Machine-learning estimates, not calculations

1. zinc-blende ZnSe, (In_Zn–Re_Zn) defect complex: ML-predicted HSE binding energy E_b (isolated defects minus complex) for In_Zn• + Re_Zn•• -> (In_Zn-Re_Zn)••• -0.58 eV
2. diamond cubic Si, (Pd_Si–Na_i) defect complex: ML-estimated HSE binding energy E_b (isolated defects minus complex) for Pd_Si× + Na_i• -> (Pd_Si-Na_i)• 0.24 eV